Calculated results with some random noise added

Within approximate HSE06, beryllium at the indium position paired with an indium vacancy defect in cubic InP (space group F-43m, no. 216) (remark: Be_In–v_In(0) can rearrange into a lower defect; the host may rearrange around Be_In–v_In(0); Be_In–v_In can rearrange into a lower defect; v_In(0) can rearrange into a lower defect; the host may rearrange around v_In(0); v_In can rearrange into a lower defect) is found to have a binding energy (positive if they attract) (between neutral defects) of 1.48 eV. Within approximate HSE06, aluminum at the gallium position paired with a zinc-on-gallium antisite defect in ZnGaInO4 (space group P2/m, no. 10) (alloy in an ordered configuration) is found to have a binding energy (positive if they attract) (between neutral defects) of -0.63 eV. Within approximate HSE06, carbon at the oxygen position paired with magnesium at the gallium position in β-Ga2O3 (remark: the host may rearrange around C_O–Mg_Ga(+1); the host may rearrange around C_O(+2)) is found to have a binding energy (positive if they attract) (C_O(+2) + Mg_Ga(-1) → C_O–Mg_Ga(+1)) of 0.83 eV. Within approximate HSE06, Na on Mg's site next to a vacancy of O in MgO (space group Fm-3m) is found to have a binding energy (positive if they attract) (Fermi level at mid-gap) of 0.67 eV.